{"compound": "MgHfPdZn intermetallic", "space_group": "F-43m, cubic", "method": "ML-r²SCAN", "lowest plasmon energy [eV]": 13.4}